Approximate values from a learned model

ML-r²SCAN predicts that crystalline TaZrN$_{2}$ on an a-HfO$_{2}$ substrate, interfacial oxygen 7 nm⁻² (remark: a learned potential made the glass; this method failed a lab check) has an effective metal work function of 4.4 eV. ML-r²SCAN gives AgAl$_{6}$Li (No. 225) a plasma frequency of 8.3 eV. ML-r2SCAN+rVV10 predicts that a film of trigonal Hf$_{2}$N$_{2}$S(0001) on rhombohedral CaCN$_{2}$(01$\bar{1}$2) (remark: this method failed a lab check) has a work of interfacial separation of 1.0 J/m2. ML-HSE gives interstitial H in AgPtO2 (P2/m) (remark: further charges may be stable) a (1-/0) CTL above the VBM of 1.7 eV. ML-r²SCAN predicts that I$_{2}$Li$_{4}$O$_{9}$ (No. 194) has an effective hole mass of 4 m_0. ML-r2SCAN+U predicts that the (11-20) surface of HfTaMoO6 (P-31c) (from the bulk band edges) has a VBM depth below vacuum of 6.4 eV. ML-r²SCAN gives As$_{4}$Au$_{2}$Rh$_{2}$Sc$_{3}$ (No. 164) (remark: without LO-TO splitting) a highest phonon wavenumber at q = 0 (without LO–TO splitting) of 264 cm⁻¹. ML-r2SCAN with HSE06's shift predicts that a-Ge$_{35}$As$_{27}$Se$_{38}$ (at.%) (remark: a learned potential made the glass; this method failed a lab check) has a predicted band gap energy by the Tauc method of 0.9 eV. ML-r2SCAN+rVV10 gives the (010) facet of AsGaSi (No. 44) a specific surface energy of 0.9 J/m2. ML-RPBE predicts that the (011) facet of Ga$_{2}$Mo (No. 62) has a ΔE$_{ads}$(COOH) at the RPBE level of -0.7 eV. ML-r²SCAN predicts that Ru$_{3}$Pb on an a-ZrO$_{2}$ substrate (remark: a learned potential made the glass) has a work of adhesion W$_{ad}$ for rigid separation of 0.4 J/m2. ML-r²SCAN predicts that Ni7SbAs2 (I4/mmm) has a plasma frequency of 4.2 eV.